{"formula": "Cs₃Tm₂Cu₄Br₁₃", "sg": "Immm", "xc": "ML-r2SCAN+rVV10 shifted to the HSE06 gap", "remark": "4f levels left out", "estimated absorption edge offset above Eg [eV]": 0.27}
{"formula": "rubidium hexabromopalladate", "sg": "Fm3̄m", "xc": "ML-r2SCAN+rVV10 shifted to the HSE06 gap", "estimated absorption edge offset above Eg [eV]": 0.64}
{"formula": "Na₂Mg₃SiAs₄", "sg": "C222", "xc": "ML-r2SCAN+rVV10 shifted to the HSE06 gap", "estimated absorption edge offset above Eg [eV]": 0.38}
{"formula": "LiTl2In3F12", "sg": "R-3m", "xc": "ML-r2SCAN shifted to the HSE06 gap", "estimated absorption edge offset above Eg [eV]": 0.12}
{"formula": "Tl2MgSnCl6", "sg": "Fm-3m", "xc": "ML-r2SCAN+rVV10 shifted to the HSE06 gap", "estimated absorption edge offset above Eg [eV]": 0.27}
{"formula": "Zn₄Ga₆O₁₃", "sg": "I4̄3m", "xc": "ML-r2SCAN shifted to the HSE06 gap", "estimated absorption edge offset above Eg [eV]": 0.01}
{"formula": "TlSnBr3", "sg": "R-3", "xc": "ML-r2SCAN+rVV10 shifted to the HSE06 gap", "estimated absorption edge offset above Eg [eV]": 0.14}
{"formula": "In₂TeSe₂", "sg": "I4₁md", "xc": "ML-r2SCAN+rVV10 shifted to the HSE06 gap", "estimated absorption edge offset above Eg [eV]": 0.06}